# Properties predicted by machine learning for possibly hypothetical materials (not first-principles results)

- CoSb (cobalt monoantimonide) in Pnma, Co_Sb + Sb_Co antisite pair, charge: 0: ML-r²SCAN site-exchange energy for two neighboring atoms 4.38 eV
- BaZrF6 in R-3m: ML-GW (G0W0@r²SCAN) predicted band gap E_g 10.97 eV
- Lu2WO6 in P212121, Zr on Lu's site: ML-r²SCAN with HSE06 band edges (remark: further charges may be stable) ε(1+/0) − E_v 3.93 eV
- Mg21La6O26(110) in Immm: ML-r²SCAN surface energy per unit area 0.95 J/m^2